Estimated by a model fitted to DFT

Crystal & Symmetry & System & Method & Migration barrier [eV] \\
\hline
Rh & Fm$\bar{3}$m, cubic & migration of the Ca$_\text{Rh}$–Va$_\text{Rh}$ pair, fcc & surrogate r²SCAN & 2.04 \\
YOF & R$\bar{3}$m, rhombohedral & iron diffusing interstitially, rhombohedral, +2 charge state & estimated r²SCAN & 2.16 \\
3C-SiC & F$\bar{4}$3m & diffusion of C-site Mn via C vacancies, doubly positive & ML-predicted r²SCAN & 5.86 \\
BAs & F$\bar{4}$3m, cubic & bromine diffusing interstitially, zinc-blende, +1 charge state & ML-estimated r²SCAN & 1.82 \\
TiC & Fm$\bar{3}$m, cubic & migration of the Au$_\text{C}$–Va$_\text{C}$ pair, rock-salt & ML-estimated r²SCAN & 4.89 \\
Si & Fd$\bar{3}$m, cubic & migration of the Sn$_\text{Si}$–Va$_\text{Si}$ pair, diamond-cubic, -2 charge state & estimated r²SCAN & 1.57 \\
AlAs & F$\bar{4}$3m, cubic & migration of the Nb$_\text{Al}$–Va$_\text{Al}$ pair, zinc-blende, -1 charge state & estimated r²SCAN & 1.98 \\
CaF2 & Fm-3m & Sn migration by the interstitial mechanism, fluorite-type, charge +4 & estimated r²SCAN & 2.68 \\